# Properties predicted by machine learning for possibly hypothetical materials (not calculations)

- AsSiSe2 (P1): ML-r2SCAN and r2SCAN+rVV10 high-frequency dielectric constant 6.8
- gallium oxide (Ga16O23) (P1): ML-r2SCAN ion-clamped dielectric constant (r²SCAN) 3.9